Calculated results with some random noise added

Q: What does approximate HSE give for B on a lattice site adjacent to In on a lattice site (BSi–InSi) in diamond cubic Si?
A: The E$_{bind}$ for E$_{F}$ at midgap (positive = bound) is -0.37 eV.

Q: What does approximate HSE give for N incorporated on the O sublattice adjacent to antisite Si on the Hf sublattice (NO–SiHf) in hafnon (HfSiO$_{4}$)?
A: The transition level ε(3+/+) measured from the VBM is 1.89 eV.

Task: estimate the approximate r²SCAN result for Si migration by the vacancy mechanism in HfO2 (space group P21/c) (monoclinic, on Hf's site, paired with a vacancy of Hf, charge -4).
Answer: migration energy along [1 $\bar{1}$ $\bar{1}$] 5.03 eV

Task: estimate the approximate HSE result for O incorporated on the P sublattice adjacent to a P-site vacancy (OP–VP) in zinc-blende GaP (space group F$\bar{4}$3m) (remark: O_P–v_P(-1) can rearrange into a lower defect; the host may rearrange around O_P–v_P(-1); O_P–v_P(-2) can rearrange into a lower defect; O_P–v_P can rearrange into a lower defect).
Answer: transition level ε(-/2-) measured from the VBM 2.06 eV